Estimated by a model fitted to DFT

Within ML-r2SCAN+rVV10, P63/mmc Ti(0001) on Pm-3m LaSn3(100) is found to have a work of separation of 3.01 J/m². TiO (201) (C2/m) grown on AlAs (110) (F-43m) was studied in ML-r2SCAN+rVV10 (remark: this method failed a lab check: work of separation), where its work of separation equals 1.7 J/m². Within ML-r2SCAN+rVV10, Fm-3m HfB12(111) on P42/mnm CoGa3(111) is found to have a work of separation of 2.85 J/m². Within ML-r2SCAN+rVV10, W2B (001) (I4/mcm) grown on Nb2GaC (0001) (P6_3/mmc) is found to have a work of separation of 5.94 J/m². Within ML-r2SCAN+rVV10, Cmcm ZrTe5(010) on P-3m1 Sm2O2S(0001) (remark: this method failed a lab check: work of separation) is found to have a work of separation of 0.29 J/m². MoTe2 (001) (P2_1/m) grown on CoSi (111) (P2_13) was studied in ML-r2SCAN+rVV10, where its work of separation equals 1.92 J/m². Within ML-r2SCAN+rVV10, P213 ZrOS(110) on Fd-3m Si(110) is found to have a work of separation of 1.56 J/m². Within ML-r2SCAN+rVV10, Fm-3m Ag(100) on I4/mmm CsAuCl3(112) (remark: this method failed a lab check: work of separation) is found to have a work of separation of 0.91 J/m². MoB (001) (I4_1/amd) grown on WC (10-10) (P-6m2) was studied in ML-r2SCAN+rVV10, where its work of separation equals 4.94 J/m². Within ML-r2SCAN+rVV10, the Ga (010)/LiYF4 (101) interface (remark: this method failed a lab check: a work of adhesion's change between two substrates) is found to have a work of separation of 0.38 J/m². the NiAl (110)/IrO2 (100) interface was studied in ML-r2SCAN+rVV10 (remark: this method has passed no lab check, and failed one on pairs that react), where its work of separation equals 3.32 J/m². Within ML-r2SCAN+rVV10, TiRu (100) (Pm-3m) grown on LaSb (100) (Fm-3m) is found to have a work of separation of 2.55 J/m². Within ML-r2SCAN+rVV10, Pr (0001) (P6_3/mmc) grown on MnGa (001) (P4/mmm) is found to have a work of separation of 2.61 J/m². Within ML-r2SCAN+rVV10, Ta2Se (001) (P4/nmm) grown on HfZrO4 (101) (P-1) [baddeleyite (-101)] (remark: this method failed a lab check: work of separation) is found to have a work of separation of 0.55 J/m². Within ML-r2SCAN+rVV10, TbAs (100) (Fm-3m) grown on ZrSi (010) (Cmcm) is found to have a work of separation of 1.33 J/m². Within ML-r2SCAN+rVV10, the Hf (0001)/TiAl-terminated Ti3AlC (001) interface (remark: this method has passed no lab check, and failed one on pairs that react) is found to have a work of separation of 3.46 J/m². Within ML-r2SCAN+rVV10, Ni2Si (100) (Pnma) grown on ZrB2 (11-20) (P6/mmm) is found to have a work of separation of 4.19 J/m². Hf2Si (211) (I4/mcm) grown on RbLaSe2 (10-14) (R-3m) was studied in ML-r2SCAN+rVV10 (remark: this method failed a lab check: work of separation), where its work of separation equals 1.06 J/m². Ta2C (01-11) (P-3m1) grown on Ti2O (01-11) (P-3m1) was studied in ML-r2SCAN+rVV10, where its work of separation equals 4.59 J/m². Within ML-r2SCAN+rVV10, Pm-3m LaSn3(111) on P-3m1 La2O3(0001) (remark: this method failed a lab check: work of separation) is found to have a work of separation of 0.9 J/m². F-43m YPtSb(100) on Pa-3 MgSe2(100) was studied in ML-r2SCAN+rVV10, where its work of separation equals 1.24 J/m². Ti3Al (20-21) (P6_3/mmc) grown on Ta3AlC2 (0001) (P6_3/mmc) was studied in ML-r2SCAN+rVV10, where its work of separation equals 4.96 J/m². LaCuO2 (11-20) (R-3m) grown on RbLuO2 (10-14) (R-3m) was studied in ML-r2SCAN+rVV10, where its work of separation equals 0.65 J/m². Within ML-r2SCAN+rVV10, RbSmO2 (10-11) (R-3m) grown on BeO (10-10) (P6_3mc) is found to have a work of separation of 0.27 J/m². FeRh (110) (Pm-3m) grown on CaSnO3 (010) (Pnma) was studied in ML-r2SCAN+rVV10 (remark: this method failed a lab check: work of separation), where its work of separation equals 2.47 J/m². Na2S (111) (Fm-3m) grown on BaTiO3 (010) (Amm2) was studied in ML-r2SCAN+rVV10, where its work of separation equals 0.45 J/m². NbRu (101) (P4/mmm) grown on Ca3PN (100) (Pm-3m) was studied in ML-r2SCAN+rVV10 (remark: this method failed a lab check: work of separation), where its work of separation equals 2.23 J/m². NbPd3 (001) (I4/mmm) grown on TbTe (100) (Fm-3m) was studied in ML-r2SCAN+rVV10, where its work of separation equals 2.29 J/m². Within ML-r2SCAN+rVV10, RbN3 (100) (I4/mcm) grown on Li2PdO2 (001) (Immm) is found to have a work of separation of 0.53 J/m². Within ML-r2SCAN+rVV10, Mn5Ge3 (10-10) (P6_3/mcm) grown on ZrO2 (100) (P4_2/nmc) (remark: this method failed a lab check: work of separation) is found to have a work of separation of 1.41 J/m². Within ML-r2SCAN+rVV10, Pd3Sn (100) (Pm-3m) grown on LaSb (100) (Fm-3m) is found to have a work of separation of 2.4 J/m². Within ML-r2SCAN+rVV10, Ni2In3 (0001) (P-3m1) grown on Ir (110) (Fm-3m) is found to have a work of separation of 4.07 J/m².